Values estimated by a neural network for real and hypothetical materials

[ML-DFT (r2SCAN)] CsCl-type YbPd, neutral missing Yb atom, Yb-rich: ΔEf = 2.82 eV
[ML-DFT (r2SCAN)] tetragonal ZnTl2 (space group I4/mcm, no. 140): bulk modulus B = 39.9 GPa
[ML-HSE06 + SOC] In0.1875Ga0.8125As0.3125P0.6875/In0.5625Ga0.4375P on GaAs(110) (remark: this method failed a lab check): valence band offset of In0.1875Ga0.8125As0.3125P0.6875 with respect to In0.5625Ga0.4375P = 0.16 eV
[ML-HSEsol] monoclinic Cs12Hg12GaAs11Se36 (space group Cm, no. 8): estimated E_gap = 2.03 eV
[ML-r²SCAN+rVV10] hexagonal Xe (space group P6_3/mmc, no. 194): bulk modulus B = 9.4 GPa
[ML-r²SCAN+rVV10 with HSE06 band edges] interface between Os(0001) and Sr-terminated SrSnO3(010): n-SBH = 0.52 eV
[ML-hybrid DFT (HSE06)] monoclinic RbMnMo2O8 (space group C2/m, no. 12): estimated E_gap = 3.26 eV
[ML-DFT (r2SCAN)] monoclinic YNi6As4 (space group P2/m, no. 10): unscreened plasma frequency = 3.02 eV